Surrogate-model predictions

P on O's site next to interstitial H in m-ZrO2 was studied in estimated HSE06, where its neutral binding energy equals 3.65 eV.
A nearest-neighbor pair of Y replacing an Al atom and Ca in place of one Al atom in θ-Al2O3 [C2/m] was studied in ML-predicted HSE06 (remark: shallow levels aren't counted), where its (+2/+1) level measured from the valence band maximum equals 0.05 eV.
Within ML-predicted HSE06, Ge on the C sublattice with substitutional Be on the C site as its nearest neighbour in 4H-SiC is found to have a complex binding energy for total charge -2 of -0.04 eV.
The O interstitial as a nearest neighbour of an interstitial Li atom in C [Fd-3m] was studied in surrogate HSE06, where its charge-conserving binding energy for Li_i(+1) + O_i(0) → Li_i–O_i(+1) equals 1.48 eV.
A nearest-neighbor pair of interstitial hydrogen and a chlorine interstitial in sinoite (Si2N2O) was studied in estimated HSE06 (remark: shallow levels aren't counted), where its +2/+1 ionization level above the VBM equals 1.09 eV.
Within estimated HSE06, the F_O-Cu_i complex in hexagonal La2O3 is found to have a binding energy (positive if they attract) (F_O(-1) + Cu_i(-1) → F_O–Cu_i(-2)) of 0.74 eV.
Within ML-predicted HSE06, O(i)^-2 in MoS2 [P63/mmc] (bulk 2H) is found to have an activation energy for migration of 1.65 eV.
A complex of phosphorus on the oxygen site and interstitial lithium in monoclinic HfO2 [P21/c] was studied in ML-estimated HSE06, where its binding energy (attraction positive) for P_O(+1) + Li_i(+1) → P_O–Li_i(+2) equals 0.11 eV.
The first-neighbour pair formed by Sn occupying one Zn site and the Li-on-Ga substitution in InGaZnO4 [P2/m] (an ordered alloy) was studied in ML-predicted HSE06, where its complex binding energy for total charge 0 equals 1.58 eV.
Within ML-predicted r2SCAN, In atom at an interstitial site in charge state +1 in LaAlO3 (rhombohedral) is found to have a migration barrier of 1.09 eV.
Within ML-predicted HSE06, the N interstitial carrying total charge 0 in GeO2 [P42/mnm] (rutile) is found to have a migration barrier of 1.36 eV.
Within ML-predicted HSE06, iodine replacing an oxygen atom next to antimony at a silicon site in alpha-quartz SiO2 is found to have a E_B (neutral) of 3.78 eV.
H hopping via vacancies in TiN [Fm-3m] (rock-salt, on Ti's site, paired with a vacancy of Ti) was studied in ML-estimated r2SCAN, where its energy barrier for diffusion (excluding formation) equals 2.58 eV.
Within ML-r2SCAN, mobile interstitial Si with charge 0 in GaP [F-43m] (zinc-blende) is found to have a rate-limiting migration barrier of 0.77 eV.
The Ga_In-Li_i complex in bixbyite In2O3 was studied in surrogate HSE06, where its binding energy (positive if they attract) (between neutral defects) equals 0.21 eV.
F_i in TiSi2 (C54) was studied in ML-estimated r2SCAN, where its kinetic barrier to long-range diffusion equals 0.99 eV.